Estimated by a model fitted to DFT

Formula; Method; Remark; Result
Fm-3m PtIn2(111) grown on Fm-3m Rh(111); surrogate r2SCAN+rVV10; -; ideal work of separation (W_sep) 2.96 J m-2
Zn(0001) coating on BaO-terminated BaTiO3(001); surrogate r2SCAN+rVV10; this method failed a lab check: a work of adhesion's change between two substrates; separation work 0.58 J m-2
Fm-3m NaBr(100) grown on Fd-3m Ge(111); surrogate r2SCAN+rVV10; -; ideal work of separation (W_sep) 0.34 J m-2
P4/nmm Ta2Se(001) grown on Imm2 SrSi6N8(100); surrogate r2SCAN+rVV10; this method failed a lab check: work of separation; ideal work of separation (W_sep) 0.66 J m-2
Pm-3m VIr3(111) grown on Pnma YAlO3(110); surrogate r2SCAN+rVV10; this method failed a lab check: work of separation; ideal work of separation (W_sep) 1.86 J m-2
Pm-3m VIr3(100) grown on P63/mmc Cd(0001); surrogate r2SCAN+rVV10; -; ideal work of separation (W_sep) 3.19 J m-2
C2/m Ga2O3(100) grown on P63/mmc YCuO2(11-20); surrogate r2SCAN+rVV10; -; ideal work of separation (W_sep) 1.04 J m-2
Pnma Ru2Si(010) grown on F-43m CdSe(110); surrogate r2SCAN+rVV10; this method failed a lab check: work of separation; ideal work of separation (W_sep) 1.59 J m-2
C2 BaTi2O5(10-1) grown on P-4m2 Ga2AsP(100) [zincblende (110)]; surrogate r2SCAN+rVV10; -; ideal work of separation (W_sep) 1.04 J m-2
Ag(111) coating on Bi2O3(−101); surrogate r2SCAN+rVV10; this method failed a lab check: a work of adhesion's change between two substrates; separation work 0.76 J m-2
Ir(111) on Zr-ended ZrB2(0001) (aluminium diboride structure); surrogate r2SCAN+rVV10; this method has passed no lab check, and failed one on pairs that react; separation work 5.92 J m-2
R-3c Zr3O(10-11) grown on I4/mmm ZrAl3(001); surrogate r2SCAN+rVV10; -; ideal work of separation (W_sep) 3.18 J m-2
P63/mmc PtSn(10-10) on Pbca PdSe2(001); surrogate r2SCAN+rVV10; this method failed a lab check: work of separation; ideal work of separation (W_sep) 0.71 J m-2
Pnma SrSnO3(001) grown on Pnma CaSnO3(100); surrogate r2SCAN+rVV10; -; ideal work of separation (W_sep) 3.23 J m-2
Cu(001) coating on OsB2(210); surrogate r2SCAN+rVV10; this method has passed no lab check, and failed one on pairs that react; separation work 3.18 J m-2
Pm-3m YbPd(111) grown on P-3m1 Ge2As2Te5(0001); surrogate r2SCAN+rVV10; this method failed a lab check: work of separation; ideal work of separation (W_sep) 1.56 J m-2
Fm-3m ZrN(100) grown on Fm-3m Rh(111); surrogate r2SCAN+rVV10; -; ideal work of separation (W_sep) 3.59 J m-2
Cmcm SrSn(111) on P21/c SrNb2O6(010); surrogate r2SCAN+rVV10; this method failed a lab check: work of separation; ideal work of separation (W_sep) 0.89 J m-2
Fd-3m TiW(110) [bcc (110)] grown on P6/mmm CoSn(0001); surrogate r2SCAN+rVV10; -; ideal work of separation (W_sep) 5.05 J m-2
Fm-3m GeTe(111) on R-3c Ga2O3(0001); surrogate r2SCAN+rVV10; -; ideal work of separation (W_sep) 0.86 J m-2
Pnma Ru2Si(100) grown on Fm-3m Pb(110); surrogate r2SCAN+rVV10; -; ideal work of separation (W_sep) 2.67 J m-2
Fm-3m ThN(100) grown on F-43m ThNiSn(110); surrogate r2SCAN+rVV10; this method failed a lab check: work of separation; ideal work of separation (W_sep) 1.79 J m-2
C2/m Gd3BiO3(100) grown on P21/c TaON(111); surrogate r2SCAN+rVV10; -; ideal work of separation (W_sep) 1.57 J m-2
P-4m2 AlGaAs2(112) [zincblende (110)] on P-4m2 AlInAs2(112) [zincblende (110)]; surrogate r2SCAN+rVV10; -; ideal work of separation (W_sep) 1.71 J m-2